A fitted model's guesses

| Compound | Symmetry | Case | Functional | Remark | Result |
|---|---|---|---|---|---|
| Ta2Se3(10-1) on CuS2(100) | - | - | ML-r2SCAN+rVV10 | this method failed a lab check | work of separation 0.4 J/m² |
| hexagonal Zr7InSbAuC5 | P63/mmc | - | ML-r2SCAN | - | energy of formation -0.9 eV/atom |
| PbBi2S4 (2L) | - | - | ML-r2SCAN+rVV10 | this method failed a lab check | work of separation 0.28 J/m² |
| CdTe0.0625S0.9375/Ga0.4375In0.5625P interface (substrate: InP(001)) | - | - | ML-HSE06 + spin-orbit coupling | this method failed a lab check | hole barrier from the first layer into the second -0.7 eV |
| IrGa on GaN(10-10) | - | - | ML-r2SCAN with HSE06 band edges | this method failed a lab check | electron barrier 1.1 eV |
| monoclinic AgHoSrO3(100) slab | P21/m | from the bulk band edges | ML-HSE06 | 4f levels left out | ionization energy 4.4 eV |
| PtP2(100) on cubic SrZrO3(100), fit 3 | - | - | ML-r2SCAN+rVV10 | this method failed a lab check | work of separation 1.4 J/m² |
| monoclinic ThS2Cl2 | C2/m | - | ML-r2SCAN+rVV10 | - | hole mass 3 m_e |
| orthorhombic PtRhU2 | Amm2 | - | ML-r2SCAN | - | bulk modulus 126 GPa |
| rhombohedral BeZn3O4 | R3m | - | ML-r2SCAN+rVV10 | - | mean lattice thermal conductivity with one isotope of each element at 300 K by the Boltzmann equation in r2SCAN 22 W/(m K) |
| monoclinic U3FeRb2O12 | C2/m | - | ML-r2SCAN | - | mean electron mass 13 m_e |
| Co62Ni22Nb9W7 metallic glass | - | - | ML-r2SCAN | a learned potential made the glass | formation energy 0.1 eV/atom |